Surrogate-model predictions

{"formula": "interface between Mo (110) and KMgF3 (110)", "xc": "ML-estimated r2SCAN+rVV10", "remark": "this method failed a lab check: a work of adhesion's change between two substrates", "work of separation [J/m2]": 0.73}
{"formula": "R-3m Y2C(0001) on Pm-3m SrTl(111)", "xc": "ML-estimated r2SCAN+rVV10", "work of separation [J/m2]": 1.64}